Estimates from a network trained on simulations for known or invented materials:

crystal; space group; theory; mean electron effective mass [electron masses]
As3 Mg4 Na1 O12; I4̄2d; ML-r2SCAN; 0.4
Br4 Mg1 Rb1 Tl1; P2₁/m; ML-r2SCAN+rVV10; 0.8